Values estimated by a neural network for real and hypothetical materials (not calculations)

## Ac2PdNi in P2_1/m
ML-DFT-r2SCAN results
αs (opaque sample): 42.5 %

## YbCr2Al20 in Fd-3m
ML-DFT-r2SCAN results
αs (opaque sample): 27.0 %

## CoAu4Zn5 in Pmmm
ML-DFT-r2SCAN results
αs (opaque sample): 26.2 %

## Ba2CuAu3Bi4 in P-4m2
ML-r2SCAN+rVV10 results
αs (opaque sample): 46.0 %

## TiNb21Ge24Pd7Rh18 in P-3m1
ML-DFT-r2SCAN results
αs (opaque sample): 43.7 %

## Ca4Ta2Zn3PdAu2 in P4/mmm
ML-DFT-r2SCAN results
αs (opaque sample): 40.9 %

## Ba3Zn2InNi9 in Immm
ML-DFT-r2SCAN results
αs (opaque sample): 41.6 %

## LiTi9Cr5Sn3C12Se8 in C2/m
ML-DFT-r2SCAN results
αs (opaque sample): 55.0 %

## Zn4AgTe in P2_1/m
ML-DFT-r2SCAN results
αs (opaque sample): 36.3 %

## TaVGeAl in P6_3mc
ML-DFT-r2SCAN results
αs (opaque sample): 46.2 %

## NdMnMg in P4/nmm
ML-DFT-r2SCAN results
αs (opaque sample): 37.5 %

## Ta5MnRu4 in Pmma
ML-DFT-r2SCAN results
αs (opaque sample): 42.0 %